Predictions of a model fitted to DFT (not calculations):

Calculations on Ca6PrHf3H27 (Immm) with ML-DFT-r2SCAN yield a CBM effective mass of 1.06 m₀.

With ML-r²SCAN+rVV10, we obtain for monoclinic SiCH2Cl3 (#14) a CBM effective mass of 0.77 m₀.

Calculations on monoclinic Gd3MgCoPtO9 (#11) with ML-r²SCAN+U yield a CBM effective mass of 6.0 m₀.

Calculations on rhombohedral K3In3SnSe8 (#166) with ML-r²SCAN+rVV10 yield a CBM effective mass of 0.37 m₀.

With ML-r²SCAN, without spin-orbit coupling, over all directions, we obtain for hexagonal NaCl (#186) a CBM effective mass of 0.44 m₀.

With ML-r²SCAN+rVV10, we obtain for triclinic C4H10N3O5P (#2) a CBM effective mass of 9.1 m₀.

Calculations on triclinic C11H15CuN3O5 (#2) with ML-r²SCAN+rVV10 yield a CBM effective mass of 24.4 m₀.

Calculations on orthorhombic Ga3TaO7 (#63) with ML-DFT-r2SCAN yield a CBM effective mass of 0.63 m₀.